Crystal & Symmetry & Theory & Average electron effective mass [m_0] \\
\hline
Cs6AgBr5 & C2/m & ML-r2SCAN+rVV10 & 1.40 \\
Mg2Zn2TcAgF14 & P-1, triclinic & ML-DFT-r2SCAN & 16.0 \\
cadmium aluminate & R-3m, rhombohedral & ML-HSE06 with spin-orbit coupling where it matters, over all directions & 0.39 \\
cesium lithium chromate & P21/c, monoclinic & ML-DFT-r2SCAN & 16.1 \\